Surrogate-model predictions

{"compound": "YAlO3(100) covered by PbS(110)", "method": "ML-estimated r2SCAN+rVV10", "work of separation [J/m²]": 0.8}
{"compound": "ScN(001) covered by CoAl(110)", "method": "ML-estimated r2SCAN+rVV10", "remark": "this method failed its lab check", "work of separation [J/m²]": 1.7}